These calculated values have been blurred a little, so none is exact.

Q: What is the approximate DFT-HSE06 metastable Ec − ε(0/1+) for the C_O–Nb_Zr pair in monoclinic ZrO2? A: about 2.6 eV.
With approximate DFT-HSE06, the metastable Ec − ε(1-/0) for the C_O–Ti_Hf pair in polar orthorhombic HfO2 (Pca2_1) is about 2.97 eV.
Approximate DFT-HSE06 | the C_La defect in hexagonal La2O3 (remark: C_La can rearrange into a lower defect) | metastable Ec − ε(0/1+) | about 0.9 eV
The entry for the F_O–F_O pair in Si2N2O (Cmc2_1) records the approximate DFT-HSE06 metastable Ec − ε(1-/0) as 1.69 eV.
The metastable Ec − ε(2-/1-) for the Al_Si–As_Si pair in alpha-quartz SiO2, according to approximate DFT-HSE06, is 2.35 eV.
For reference, the approximate DFT-HSE06 metastable Ec − ε(3-/2-) for the N_O–Ta_Hf pair in polar orthorhombic HfO2 (Pca2_1) (remark: some electrons of N_O–Ta_Hf(-3) may be the host's own) is about 0.6 eV.
We consider the Y_Hf–V_O pair in ferroelectric orthorhombic HfO2, for which the approximate DFT-HSE06 metastable Ec − ε(3-/2-) is 0.97 eV.
For N on O's site next to interstitial H in monoclinic HfO2 (P21/c) (remark: the host may rearrange around N_O–H_i(+5); N_O–H_i(+5) may not be converged), the metastable Ec − ε(4+/5+) expected from approximate DFT-HSE06 is about 4.42 eV.
Within approximate DFT-HSE06, the metastable Ec − ε(2-/1-) for the F_O–V_La pair in hexagonal La2O3 (remark: F_O–v_La can rearrange into a lower defect) comes to about 4.34 eV.
In this work, the metastable Ec − ε(2+/3+) for C on N's site next to interstitial H in wurtzite AlN (P63mc) at the approximate DFT-HSE06 level is about 4.91 eV.
Turning to the Ti_Hf–N_i pair in monoclinic HfO2 (P2_1/c) (remark: Ti_Hf–N_i can rearrange into a lower defect), the approximate DFT-HSE06 metastable Ec − ε(3+/4+) amounts to about 5.9 eV.
Approximate DFT-HSE06 puts the metastable Ec − ε(3+/4+) for S on O's site next to Si on Ga's site in beta-Ga2O3 (C2/m) at about 3.55 eV.
